Surrogate-model predictions

compound, system, theory, result
HfO2, "Be on the Hf site paired with a Hf vacancy, q = -6, monoclinic", ML-estimated r2SCAN, migration energy 1.88 eV
m-ZrO2, Ga on O's site next to P on Zr's site, ML-predicted HSE06, binding energy when E_F lies at mid-gap 1.94 eV